{"compound": "monoclinic LiPaS2Se", "space_group": "Pm", "method": "ML-r2SCAN+rVV10", "hole mass [m_e]": 0.9}